Estimates, from a fitted model

# ML-estimated lattice parameter a [Å]; ML-estimated Debye temperature [K]; ML-estimated atomic volume [Å³/atom]; ML-estimated bulk modulus [GPa]
CuMg0.99Mn0.01O2 [R-3m] is 3.46 570 9.7 142
Nb2CdO6 [P321] is 5.57 420 12.1 152
Ga-Pd compound GaPd5 [P6/mmm] is 4.31 290 14.7 180
Gd3Si1.2Ge0.8 [P4/mbm] is 8.2 260 25 66
Sb3Te4 [I-43d] is 4.66 160 32 34.5
K3Ge2Sb3O13 [P-62m] is 10.2 410 14.3 90
B0.97Ni0.03 [Fd-3m] is 6.18 1200 7.3 218
K3CoBr5 (potassium cobalt bromide) [I4/mcm] is 8.7 160 32 14.8
SrBa4Te5 (strontium barium telluride) [I4/mmm] is 7.0 170 41 33.3
Ba2LiGaGe2 (barium lithium gallium germanide) [P4/nmm] is 4.84 240 27 37.8
Mn-Pt compound Mn1.78Pt2.22 [Pm-3m] is 3.64 300 14.9 177
ILi3S [Pm-3m] is 4.69 300 21 29.7
Ta3Na3Ge2O13 [P-62m] is 9.7 420 12.8 103
TmH3 (thulium hydride) [P-3c1] is 6.02 420 9.1 90
Sn-Al compound Sn0.92Al0.08 [Fd-3m] is 8.7 180 27 48.7
Cu3Ta7Sr4Ba3CsO28 [P63mc] is 4.68 370 13.6 123
Mn1.42GaCo1.58 [F-43m] is 5.87 380 12.5 149
MgNi3C0.86B0.14 [Pm-3m] is 4.34 330 10.9 167
Rb2NdNaCl6 [Fm-3m] is 10.7 190 31 19.7
Pd-Hg compound Pd2Hg7 [P-3m1] is 5.53 120 21 59
SrMn2V2S8 (strontium manganese vanadium sulfide) [I41cd] is 9.1 290 20 38.8
Rb2ZnGeO4 [I-42m] is 7.1 300 16.8 60
CeNi2H2 [P6/mmm] is 3.93 340 11.1 104
TmCoSb [F-43m] is 6.7 280 19.9 106